## Pd2Ni3 (R-3m)
ML-r²SCAN results
rigidity modulus: 76 GPa